Surrogate-model predictions

Formula & Space group & System & Theory & Migration barrier [eV] \\
\hline
TiSi2 & Fddd & P migration by the vacancy mechanism, C54, on Ti's site, paired with a vacancy of Ti & ML-estimated DFT-r2SCAN & 3.72 \\
β-Ga2O3 & - & diffusion of interstitial iodine, singly positive & ML-predicted DFT-r2SCAN & 0.32 \\
SiGe & F-43m & Se migration by the interstitial mechanism, ordered zinc-blende, charge -2 & ML-estimated DFT-r2SCAN & 1.28 \\
θ-Al2O3 & - & diffusion of interstitial barium, doubly positive & ML-estimated DFT-HSE06 & 1.22 \\
MgO & - & diffusion of interstitial gold, triply positive & estimated DFT-r2SCAN & 1.35 \\
ZnSe & - & diffusion of interstitial cobalt, triply positive & estimated DFT-r2SCAN & 0.88 \\
tetragonal ZrO2 & - & diffusion of interstitial tungsten, net charge +4 & ML-DFT-r2SCAN & 2.23 \\
ZnTe & - & diffusion of interstitial silver, doubly positive & ML-estimated DFT-r2SCAN & 0.38 \\
garnet Al5Y3O12 & - & diffusion of interstitial iron, net charge 0 & estimated DFT-r2SCAN & 0.52 \\
3C-SiC & - & diffusion of the Zn_C-V_C complex, doubly positive & ML-estimated DFT-HSE06 & 5.19 \\
SnO2 & P42/mnm & Ti migration by the interstitial mechanism, rutile, charge +2 & ML-DFT-r2SCAN & 1.08 \\
GaN & P63mc & Br migration by the vacancy mechanism, wurtzite, on N's site, paired with a vacancy of N, charge +3 & ML-DFT-r2SCAN & 3.94 \\
GaP & - & diffusion of interstitial tellurium, doubly positive & ML-predicted DFT-r2SCAN & 1.41 \\
monoclinic HfO2 & - & diffusion of interstitial palladium, doubly positive & ML-DFT-r2SCAN & 3.66 \\
rhombohedral AlLaO3 & - & diffusion of interstitial tungsten, net charge +4 & surrogate DFT-r2SCAN & 3.22 \\
TiO2 & I41/amd & Fe migration by the interstitial mechanism, anatase, charge +2 & ML-estimated DFT-r2SCAN & 0.81 \\
Si & Fd-3m & Au migration by the interstitial mechanism, diamond-cubic, charge -1 & surrogate DFT-HSE06 & 0.61 \\
AlN & P63mc & Se migration by the vacancy mechanism, wurtzite, on N's site, paired with a vacancy of N, charge +2 & ML-DFT-r2SCAN & 4.73 \\
WC-type TaN & - & diffusion of the Fe_Ta-V_Ta complex & ML-DFT-r2SCAN & 3.02 \\
tetragonal SnO & - & diffusion of interstitial molybdenum, triply positive & estimated DFT-r2SCAN & 1.21 \\
Ge & - & diffusion of interstitial manganese, singly positive & surrogate DFT-r2SCAN & 0.31 \\
α-quartz GeO2 & - & diffusion of interstitial carbon, doubly negative & estimated DFT-HSE06 & 1.79 \\
α-quartz SiO2 & - & diffusion of interstitial hydrogen, singly negative & ML-DFT-r2SCAN & 0.75 \\
bixbyite Y2O3 & - & diffusion of interstitial magnesium, net charge 0 & estimated DFT-HSE06 & 1.14 \\
CdTe & F-43m & Ta migration by the vacancy mechanism, zinc-blende, on Cd's site, paired with a vacancy of Cd, charge -1 & estimated DFT-r2SCAN & 1.52 \\
hexagonal La2O3 & - & diffusion of interstitial vanadium, singly positive & estimated DFT-r2SCAN & 1.35 \\
rock-salt TaC & - & diffusion of the Ag_C-V_C complex & ML-DFT-r2SCAN & 4.49 \\
Ir & - & diffusion of the As_Ir-V_Ir complex & estimated DFT-r2SCAN & 1.92 \\
rhombohedral YOF & - & diffusion of the Ta_Y-V_Y complex, singly negative & surrogate DFT-r2SCAN & 3.48 \\
bulk 2H-WSe2 & - & diffusion of interstitial tin, doubly positive & surrogate DFT-HSE06 & 1.56 \\
Si2N2O & Cmc21 & Te migration by the vacancy mechanism, orthorhombic, on N's site, paired with a vacancy of N, charge +2 & ML-DFT-HSE06 & 4.67 \\
ordered ferroelectric ZrHfO4 & - & diffusion of interstitial iron, singly positive & ML-estimated DFT-HSE06 & 2.14 \\